a film of largely disordered BaLa on a-ZrO2, interfacial oxygen 7 nm⁻² was studied in ML-r2SCAN (remark: a learned potential made the glass), where its unrelaxed interfacial separation energy per unit area equals 3.70 J m-2.

Within ML-r2SCAN, a film of crystalline VWC2 on a-HfSiO4 (remark: a learned potential made the glass) is found to have an unrelaxed interfacial separation energy per unit area of 0.78 J m-2.

Hf3Bi on amorphous ZrO2 with 2 O/nm² between them was studied in ML-r2SCAN (remark: a learned potential made the glass), where its unrelaxed interfacial separation energy per unit area equals 3.50 J m-2.

Within ML-r2SCAN, a film of W3Ir on a-ZrO2, interfacial oxygen 4.5 nm⁻² (remark: a learned potential made the glass) is found to have an unrelaxed interfacial separation energy per unit area of 3.37 J m-2.

a film of crystalline TaTiC2 on a-HfO2, interfacial oxygen 4.5 nm⁻² was studied in ML-r2SCAN (remark: a learned potential made the glass), where its unrelaxed interfacial separation energy per unit area equals 3.25 J m-2.

Within ML-r2SCAN, Pd3Cr on amorphous HfSiO4 (remark: a learned potential made the glass) is found to have an unrelaxed interfacial separation energy per unit area of 0.89 J m-2.

Within ML-r2SCAN, WTa on amorphous SiO2 (remark: a learned potential made the glass) is found to have an unrelaxed interfacial separation energy per unit area of 2.37 J m-2.

Within ML-r2SCAN, a film of crystalline Zr3TaC4 on a-SiO2 (remark: a learned potential made the glass) is found to have an unrelaxed interfacial separation energy per unit area of 1.05 J m-2.

a film of RhTa on a-SiO2 was studied in ML-r2SCAN (remark: a learned potential made the glass), where its unrelaxed interfacial separation energy per unit area equals 1.46 J m-2.

Within ML-r2SCAN, a film of Mo3Si on a-SiO2 (remark: a learned potential made the glass) is found to have an unrelaxed interfacial separation energy per unit area of 1.07 J m-2.

Within ML-r2SCAN, a film of Ti3Sn on a-Al2O3, interfacial oxygen 4.5 nm⁻² (remark: a learned potential made the glass) is found to have an unrelaxed interfacial separation energy per unit area of 2.35 J m-2.

Within ML-r2SCAN, SiZr on amorphous HfSiO4 (remark: a learned potential made the glass) is found to have an unrelaxed interfacial separation energy per unit area of 1.50 J m-2.

Within ML-r2SCAN, a film of ReTi on a-SiO2 (remark: a learned potential made the glass) is found to have an unrelaxed interfacial separation energy per unit area of 2.78 J m-2.

Within ML-r2SCAN, a film of CuRe on a-Al2O3 (remark: a learned potential made the glass) is found to have an unrelaxed interfacial separation energy per unit area of 1.29 J m-2.

a film of Ag3Cr on a-HfSiO4 was studied in ML-r2SCAN (remark: a learned potential made the glass), where its unrelaxed interfacial separation energy per unit area equals 0.48 J m-2.

Within ML-r2SCAN, a film of crystalline NbZr on a-Al2O3, interfacial oxygen 2 nm⁻² (remark: a learned potential made the glass) is found to have an unrelaxed interfacial separation energy per unit area of 3.08 J m-2.